Surrogate-model predictions

film of cubic HfB12(100) on C11b TaNi2(001) by ML-predicted r2SCAN+rVV10 → work of separation 5.55 J/m²
film of hexagonal ZrB2(10-11) on SiO2(100) [I-42d] by ML-predicted r2SCAN+rVV10 (remark: this method failed a lab check: work of separation) → work of separation 2.38 J/m²
film of hexagonal NdGa2(10-11) on cubic Ge(100) by ML-predicted r2SCAN+rVV10 (remark: this method failed a lab check: work of separation) → work of separation 1.98 J/m²
film of orthorhombic BaAg2(112) on orthorhombic PtSi(100) by ML-predicted r2SCAN+rVV10 → work of separation 2.12 J/m²